Neural-network predictions for possibly hypothetical materials (not simulated directly):

[ML-r²SCAN, quasi-harmonic to first order] Cu2BeSnS4 (space group I-42m): average linear CTE at 300 K (r2SCAN) = 10 ppm/K
[ML-r²SCAN with HSE06 band edges] Al₄Ge₃O₁₂ (space group P2₁2₁2), antisite oxygen on the germanium sublattice (O_Ge), in the growth that favours it most (remark: further charges may be stable): formation energy (EF = Eg/2) = 6.8 eV